Rough figures, taken from calculations and perturbed at random.

At the approximate PBE0 level, the binding energy (positive if they attract) (F_O(+1) + N_O(+1) → F_O–N_O(+2)) for F on O's site next to N on O's site in bixbyite In2O3 (Ia-3) is about -0.01 eV.
With exchange and correlation described by approximate r²SCAN, the binding energy (positive if they attract) (Si_B(0) + Si_B(+1) → Si_B–Si_B(+1)) for Si on B's site next to Si on B's site in h-BN (P63/mmc) is -0.06 eV.
Applied to Lu incorporated on the Hf sublattice adjacent to Lu incorporated on the Hf sublattice in monoclinic HfO₂, approximate r²SCAN gives the lowest energy found relative to the nearest pair (charge -2, 4.54 Å apart) as 0.17 eV.
For the migration barrier (along [0 0 1]) for La migration by the interstitial mechanism in Si3N4 (P63/m, β-phase, charge +3), the approximate HSE value is 0.51 eV.
For F incorporated on the O sublattice adjacent to Zr incorporated on the Hf sublattice in ferroelectric orthorhombic HfO₂ (remark: some electrons of F_O–Zr_Hf(-3) may be the host's own), the transition level above valence band (0/-3) expected from approximate r²SCAN is about 5.1 eV.
The short answer is that the approximate r2SCAN+rVV10 with HSE06 band edges electron barrier for W(110)/rock salt-type MgO(110) is 2.29 eV.
In approximate r²SCAN, the upper bound on the migration barrier (in all three dimensions) associated with Ru interstitial migration in wurtzite AlN (+1 charge state, unpaired electrons: 1) (remark: r2SCAN's barrier changed by +0.38 eV from the smaller supercell to the larger, so it may not be converged in the cell's size; The lowest form's or the saddle's largest moves, in the smaller cell and then in HSE06, add up to over 0.8 Å, so HSE06's value is less sure) is about 2.0 eV.
The approximate HSE result for the binding energy (positive if they attract) (between neutral defects) of N on O's site next to N on O's site in Si2N2O (Cmc21) is about 0.77 eV.
In this work, the binding energy (positive if they attract) (between neutral defects) for In incorporated on the Ga sublattice adjacent to Te incorporated on the As sublattice in zinc-blende GaAs at the approximate HSE level is 0.1 eV.
For Be incorporated on the Ga sublattice adjacent to Sc incorporated on the Ga sublattice in hexagonal GaN, we find the approximate HSE binding energy (positive if they attract) (between neutral defects) to be about 0.4 eV.
The table lists the approximate HSE binding energy (positive if they attract) (between neutral defects) for interstitial H next to interstitial H in zinc-blende SiGe (F-43m, an ordered alloy) as about 2.54 eV.
If you need the segregation energy from the bulk for In_Ge at film site 11 of the a-Ti₀.₅₀(Si,Ge)0.50/Si₀.₅Ge₀.₅ contact (wide sample 4, neighbors: 4 Ti, 2 Ge, 1 Si), approximate r2SCAN (VASP, unrelaxed, spin orbit: False) gives -0.64 eV.
Approximate r²SCAN | Ge in place of Ga or In at the interface of In0.5Ga0.5As on InP(001) (0.72×10¹⁴ per cm²) | segregation energy (from the interior of InP) | 0.0 eV
Result for Ga for Si in plane 4 (site 1, with 1 Ge and 3 Si as neighbours) at a contact of amorphous Ti0.33(Si,Ge)0.67 on Si0.5Ge0.5, sample 2, approximate r2SCAN (VASP, unrelaxed) level, segregation energy from the bulk: about 0.1 eV.
